According to ML-r²SCAN+rVV10, Pnma GdScO3(110) on Fm-3m Au(100), fit 2 (remark: this method failed a lab check) has a work of separation of 1.16 J/m².
According to ML-r²SCAN+rVV10, Sr₅Mg₃Hg₆Sb₃F₁₉ (space group #51) has an estimated band gap of 0.03 eV.
At the ML model of a dielectric-dependent hybrid+SOC level, a β-Al₀.₅In₀.₂₅Ga₁.₂₅O₃/β-Al₀.₅Ga₁.₅O₃ heterostructure, pseudomorphic on β-AlGaO₃(010) (remark: this method failed a lab check) shows an electron barrier from the first layer into the second of 0.33 eV.
According to ML-r²SCAN+rVV10, a-Si₂₃.₆K₁₀.₂Zn₆.₉O₅₉.₃ (remark: a learned potential made the glass) has a formation energy of -2.67 eV/atom.
At the ML-r²SCAN+rVV10 level, a stack of two Ti₂AsS₂ monolayers (remark: this method failed a lab check) shows a work of separation of 0.370 J/m².
According to ML-r2SCAN, amorphous ZrO₂ with a crystalline Mo₃Ag overlayer, with 2 O/nm² at the interface (remark: a learned potential made the glass; this method failed a lab check) has an effective work function of 4.08 eV.
At the ML-r2SCAN level, K₂SrTaO₄F (space group #44) shows a formation energy of -2.95 eV per atom.
At the ML-r2SCAN level, Zr₂SeS₂ (space group #15) shows a plasma frequency of 3.52 eV.